Learned estimates of DFT results for materials that may not exist (not simulated directly).

We ran ML-HSE06 on Mn3Se2S4 (Cmmm, orthorhombic) and found that its predicted band gap E_g is 0.00 eV.
When Sn(100) on a Ca-terminated CaSnO3(010) substrate is calculated with ML-r2SCAN+rVV10 with HSE06 band edges, the E_c − E_F at the interface is 0.41 eV.
We ran ML-DD-RSH-CAM on S on the Cd site (S_Cd) in CdBe3S4 (Pc, monoclinic) (remark: further charges may be stable) and found that its (0/+) CTL above the VBM is 1.21 eV.
We ran ML-r2SCAN+rVV10 on amorphous Zn95Ta5 oxynitride with 50% N (remark: a learned potential made the glass) and found that its modulus of elasticity in tension is 95 GPa.
When glassy Si0.57Te0.24Se0.19 is calculated with ML-r2SCAN with HSE06's shift (remark: a learned potential made the glass; this method failed a lab check), the predicted Tauc optical gap is 1.35 eV.
When bilayer HfMo2F12 is calculated with ML-r2SCAN+rVV10 (remark: this method failed a lab check), the interfacial work of separation is 0.318 J/m².
When Tl2VF4 (I4/mmm) is calculated with ML-r²SCAN, the predicted band gap E_g is 0.56 eV.
When the (11-20) surface of CsHf2N3 (R-3m) is calculated with ML-r²SCAN, the surface energy per unit area is 1.17 J/m².
We ran ML-r²SCAN on a (0001)-oriented surface of TaGe2P4 (P63/mmc, hexagonal) and found that its WF is 5.49 eV.
When glassy Si0.69La0.21Y0.1O1.85 is calculated with ML-HSE06 (remark: a learned potential made the glass), the predicted band gap including tail states is 5.83 eV.
We ran an ML model of a dielectric-dependent hybrid + SOC on NaTa0.25Sb0.75O3/Ba0.5Pb0.5TiO3 on LaInO3(001) (remark: this method failed a lab check) and found that its barrier height for holes going from NaTa0.25Sb0.75O3 to Ba0.5Pb0.5TiO3 is -1.07 eV.
We ran ML-r2SCAN+rVV10 with HSE06 band edges on Al incorporated on the Mg sublattice (Al_Mg) in LiMgPaS4 (Imma, orthorhombic) (Δμ at the growth limit of lowest defect ΔH_f) (remark: further charges may be stable) and found that its defect formation energy at mid-gap is -0.07 eV.
When glassy silicon barium aluminum oxynitride (Ba/(Si+Ba+Al) = 0.25, Al/(Si+Ba+Al) = 0.24, N/(N+O) = 0.19) is calculated with ML-r2SCAN with HSE06's shift (remark: a learned potential made the glass; this method failed a lab check), the predicted Tauc optical gap is 5.18 eV.
We ran ML-r2SCAN+rVV10 on monolayer ZrNCl on HfTe2 and found that its unrelaxed separation energy per unit area is 0.20 J/m².
We ran ML-r2SCAN+rVV10 on CsLaY3ScGeSe9 (P21/m, monoclinic) and found that its electron band mass is 0.87 m₀.
When a film of P4/mmm NbIr(101) on Pna21 ZnGeN2(010) is calculated with ML-r2SCAN+rVV10 with HSE06 band edges (remark: this method failed a lab check), the E_c − E_F at the interface is 1.08 eV.
We ran ML-r2SCAN+rVV10 with HSE06 band edges on TiN(001) on B2O3(01−11) (trigonal boria structure) and found that its E_c − E_F at the interface is 1.88 eV.
When KZr2O2N (P-6m2, hexagonal) is calculated with ML-HSE06, the predicted band gap E_g is 0.00 eV.
When 1L WSSe (S side down) contacted by RuAl(110) is calculated with ML-r2SCAN+rVV10 with HSE06 band edges (remark: this method failed a lab check), the E_c − E_F at the interface is 0.70 eV.
We ran ML-r2SCAN+rVV10 on glassy Ge0.2P0.04Te0.76 (remark: a learned potential made the glass) and found that its E_form is 0.09 eV atom⁻¹.
When P3221 SiO2(10-11) with a F-43m Li2AgSb(110) overlayer, lattice match 2 is calculated with ML-r2SCAN+rVV10 (remark: this method failed a lab check), the separation work is 2.07 J/m².
When MgGa2GeP4 (I-4, tetragonal) is calculated with ML-HSE06, the predicted band gap E_g is 2.00 eV.
When a (001)-oriented surface of Si16InC14N (P-42m, tetragonal) is calculated with ML-r²SCAN, the surface energy per unit area is 2.18 J/m².
When bilayer TaMoS4 is calculated with ML-r2SCAN+rVV10 (remark: this method failed a lab check), the interfacial work of separation is 0.376 J/m².
When Ge3Cu2Ga (C2/m) is calculated with ML-r²SCAN, the predicted band gap E_g is 0.00 eV.
When Ba3Mg2Ag7 (R-3m, rhombohedral) is calculated with ML-r²SCAN, the predicted band gap E_g is 0.00 eV.
We ran ML-r2SCAN with HSE06 band edges on Ce incorporated on the Ho sublattice (Ce_Ho) in Ho3Bi4Mo13Br3O48 (P-1, triclinic) (remark: further charges may be stable; 4f levels left out) and found that its (0/+) CTL above the VBM is 1.89 eV.
When Na2BeSiTeS3 (Cm, monoclinic) is calculated with ML-HSE06, the optical dielectric constant is 4.58.
When ZnO2 (R-3m, rhombohedral) is calculated with ML-r2SCAN+U and r2SCAN+U+rVV10, the static k value is 9.9.
When the InGaAs (In content 12.5%)–In0.8125Ga0.1875As0.3125P0.6875 heterointerface, (001) orientation, at the in-plane lattice constant of InP is calculated with ML-HSE06 + SOC (remark: this method failed a lab check), the barrier height for electrons going from In0.125Ga0.875As to In0.8125Ga0.1875As0.3125P0.6875 is 0.08 eV.
We ran ML-HSE06 on RbKLiAlF6 (R-3m, rhombohedral) and found that its predicted band gap E_g is 9.90 eV.
When glassy Si0.22Te0.22Se0.25S0.31 is calculated with ML-r2SCAN+rVV10 (remark: a learned potential made the glass), the E_form is -0.35 eV atom⁻¹.